Predictions of a model fitted to DFT for materials that may not exist (not calculations):

Compound, Space group, System, Method, Remark, Electron affinity [eV]
(310) K₂MgTe₂ surface, "Cmc2₁, #36", from the bulk band edges, ML-r²SCAN+rVV10, -, 1.7
Rb4Tl5V3Ga2O17, P21, "(10-1) surface, from the bulk band edges", ML-HSE, -, 2.7
(001) SrK₂S₂ surface, "Pnma, #62", from the bulk band edges, ML-r²SCAN, -, 0.8
(210) Ba₃SnO surface, "Pm3̄m, #221", from the bulk band edges, ML-HSE, -, 2.1
Mg3Cd2Si2Ge3Sb10, P3, "(3-2-11) surface, from the bulk band edges", ML-r²SCAN+rVV10, -, 4.1
NaSbAsO6, C2/c, "(11-2) surface, from the bulk band edges", ML-r²SCAN, -, 6.2
(311) CaMo₂O₄ surface, "Fd3̄m, #227", from the bulk band edges, ML-HSE, -, 1.1
Cd4Al2Si2O11, C2, "(100) surface, from the bulk band edges", ML-r²SCAN, -, 4.5
Na2BeGeSe4, I-4, "(110) surface, from the bulk band edges", ML-HSE, -, 3.0
(100) KNd₂LiS₄ surface, "Cmcm, #63", from the bulk band edges, ML-r²SCAN, 4f levels left out, 3.3
(101̄0) GdCuO₂ surface, "P6₃/mmc, #194", from the bulk band edges, ML-HSE, -, 1.8
(022̄1) YVGa₃O₈ surface, "R3m, #160", from the bulk band edges, ML-r²SCAN, -, 4.0
LaY3V4O16, C222, "(011) surface, from the bulk band edges", ML-r²SCAN, -, 4.0
(101̄) AgNaF₆ surface, "P1̄, #2", from the bulk band edges, ML-HSE, -, 7.4
Gd4PdO7, C2/m, "(51-1) surface, from the bulk band edges", ML-HSE, -, 3.5
(110) Cu₂MgO₄ surface, "I4₁/a, #88", from the bulk band edges, ML-r²SCAN, -, 6.1
(100) HoHfO₄ surface, "I4₁md, #109", from the bulk band edges, ML-HSE, 4f levels left out, 4.6
(010) Ba₂TiO₄ surface, "P2₁/m, #11", from the bulk band edges, ML-HSE, -, 0.6
La2NbO5, C2/c, "(001) surface, from the bulk band edges", ML-r²SCAN+U, -, 1.9
GaF3, Cmcm, "(010) surface, from the bulk band edges", ML-r²SCAN, -, 5.4
(100) BaCaZnAs₂ surface, "Cmc2₁, #36", from the bulk band edges, ML-HSE, -, 2.7
(100) CaSi₂Rh₂O₈ surface, "Pnma, #62", from the bulk band edges, ML-r²SCAN, -, 3.0
(010) BaCa₂O₃ surface, "Immm, #71", from the bulk band edges, ML-HSE, -, 0.3
(130) BaNaCuS₃ surface, "Cmcm, #63", from the bulk band edges, ML-HSE, -, 3.8